the ZnTe(110)–Nb3Os interface was studied in ML-r2SCAN with HSE06 band edges (remark: this method failed a lab check), where its n-type barrier height equals 1.0 eV. the 6H-SiC(000-1)–PtTe interface was studied in ML-r2SCAN with HSE06 band edges (remark: this method failed a lab check), where its n-type barrier height equals 1.3 eV. the diamond(001)–VNi2Ga interface was studied in ML-r2SCAN with HSE06 band edges (remark: this method failed a lab check), where its n-type barrier height equals 4.1 eV. ZrNi2Si2 on GaSb(001) was studied in ML-r2SCAN with HSE06 band edges (remark: this method failed a lab check), where its n-type barrier height equals 0.5 eV. Within ML-r2SCAN with HSE06 band edges, the CdS(0001)–VB2 interface (remark: this method failed a lab check) is found to have an n-type barrier height of -0.1 eV. Within ML-r2SCAN with HSE06 band edges, ZrB12 on GaP(110) (remark: this method failed a lab check) is found to have an n-type barrier height of 0.9 eV. the GaSb(001)–V2B3 interface was studied in ML-r2SCAN with HSE06 band edges (remark: this method failed a lab check), where its n-type barrier height equals 0.4 eV. Within ML-r2SCAN with HSE06 band edges, Co2Si on F-terminated diamond(111) (remark: this method failed a lab check) is found to have an n-type barrier height of 0.9 eV. the c-BN(110)–CuGa2 interface was studied in ML-r2SCAN with HSE06 band edges (remark: this method failed a lab check), where its n-type barrier height equals 2.4 eV. Within ML-r2SCAN with HSE06 band edges, the InGaAs2(001)–ZrGe interface (remark: this method failed a lab check) is found to have an n-type barrier height of -0.1 eV. Within ML-r2SCAN with HSE06 band edges, Nb3Ge on α-Ga2O3(0001) (remark: this method failed a lab check) is found to have an n-type barrier height of 0.5 eV. Within ML-r2SCAN with HSE06 band edges, the diamond(111)–Pb interface (remark: this method failed a lab check) is found to have an n-type barrier height of 4.1 eV. the 6H-SiC(0001)–Na interface was studied in ML-r2SCAN with HSE06 band edges (remark: this method failed a lab check), where its n-type barrier height equals 1.0 eV. the c-BN(001)–ScB12 interface was studied in ML-r2SCAN with HSE06 band edges (remark: this method failed a lab check), where its n-type barrier height equals 3.1 eV. Pt2Te3 on 6H-SiC(0001) was studied in ML-r2SCAN with HSE06 band edges (remark: this method failed a lab check), where its n-type barrier height equals 0.8 eV. Within ML-r2SCAN with HSE06 band edges, K on SiGe(110) (remark: this method failed a lab check) is found to have an n-type barrier height of 0.8 eV. Within ML-r2SCAN with HSE06 band edges, the AlGaN2(10-10)–FeB4 interface (remark: this method failed a lab check) is found to have an n-type barrier height of 1.6 eV. ErAu on AlGaN2(000-1) was studied in ML-r2SCAN with HSE06 band edges (remark: this method failed a lab check; 4f levels left out), where its n-type barrier height equals 1.6 eV. the c-BN(001)–IrO2 interface was studied in ML-r2SCAN with HSE06 band edges (remark: this method failed a lab check), where its n-type barrier height equals 4.4 eV. the ZnO(10-10)–TiB interface was studied in ML-r2SCAN with HSE06 band edges (remark: this method failed a lab check), where its n-type barrier height equals -0.2 eV. the AlN(10-10)–Ti3Rh5 interface was studied in ML-r2SCAN with HSE06 band edges (remark: this method failed a lab check), where its n-type barrier height equals 2.8 eV. SrVO3 on AlN(0001) was studied in ML-r2SCAN with HSE06 band edges (remark: this method failed a lab check), where its n-type barrier height equals 2.9 eV. Within ML-r2SCAN with HSE06 band edges, the 6H-SiC(000-1)–MoIr3 interface (remark: this method failed a lab check) is found to have an n-type barrier height of 0.9 eV. Within ML-r2SCAN with HSE06 band edges, the diamond(001)–HfSi interface (remark: this method failed a lab check) is found to have an n-type barrier height of 4.0 eV. the BeTe(001)–NbGe2 interface was studied in ML-r2SCAN with HSE06 band edges (remark: this method failed a lab check), where its n-type barrier height equals 1.8 eV. Within ML-r2SCAN with HSE06 band edges, the diamond(111)–NbPt2 interface (remark: this method failed a lab check) is found to have an n-type barrier height of 4.2 eV. Within ML-r2SCAN with HSE06 band edges, RuO2 on β-Ga2O3(001) (remark: this method failed a lab check) is found to have an n-type barrier height of 1.6 eV. the β-Ga2O3(-201)–TiB2 interface was studied in ML-r2SCAN with HSE06 band edges (remark: this method failed a lab check), where its n-type barrier height equals -0.2 eV. Within ML-r2SCAN with HSE06 band edges, the AlN(0001)–Zr3Au interface (remark: this method failed a lab check) is found to have an n-type barrier height of 2.7 eV. Within ML-r2SCAN with HSE06 band edges, YSe on AlGaAs2(110) (remark: this method failed a lab check) is found to have an n-type barrier height of 1.1 eV. the N-terminated diamond(001)–Nb3Pt interface was studied in ML-r2SCAN with HSE06 band edges (remark: this method failed a lab check), where its n-type barrier height equals 3.4 eV. the ZnO(10-10)–WRh3 interface was studied in ML-r2SCAN with HSE06 band edges (remark: this method failed a lab check), where its n-type barrier height equals 0.1 eV.